NiNb₂O₆ (nickel niobate) (space group P1); ML-HSE06 hybrid DFT; estimated least direct gap 3.84 eV
Be₂RuC₆O₁₀ (space group Ibam); ML-HSE06 hybrid DFT; estimated least direct gap 3.17 eV